ML estimates for real and hypothetical materials (not simulated directly)

formula & theory & γ$_{int}$ [J/m²] \\
\hline
HfSi$_2$ in contact with Ge(111) & ML-r²SCAN & 0.72 \\